Estimated by a model fitted to DFT

estimated r2SCAN+rVV10 run on cubic YbHg(100)/body-centered tetragonal In(110) junction finished: separation work = 1.89 J/m2
estimated r2SCAN+rVV10 run on Pm-3n Nb3Sn(100) on R-3 CaSnO3(10-14) (remark: this method failed a lab check: work of separation) finished: separation work = 2.25 J/m2
estimated r2SCAN+rVV10 run on hexagonal Pt2Ge(10-10)/trigonal CaMg2N2(10-11) junction (remark: this method failed a lab check: work of separation) finished: separation work = 1.76 J/m2
estimated r2SCAN+rVV10 run on P42/mnm V8N(110) on Pm-3m TiRe(100) finished: separation work = 7.1 J/m2
estimated r2SCAN+rVV10 run on hexagonal Pt2B(0001)/palmierite-type Ba3P2O8(0001) junction (remark: this method failed a lab check: work of separation) finished: separation work = 0.56 J/m2
estimated r2SCAN+rVV10 run on Pm-3m MgAg(110) on P4/nmm SrHCl(001) (remark: this method failed a lab check: work of separation) finished: separation work = 0.28 J/m2
estimated r2SCAN+rVV10 run on R3m CsGeI3(11-20) on Ia-3d Y3Al5O12(110) finished: separation work = 0.52 J/m2
estimated r2SCAN+rVV10 run on Pd(001) on top of CdF2(110) (remark: this method failed a lab check: a work of adhesion's change between two substrates) finished: ideal work of separation (W_sep) = 1.19 J/m2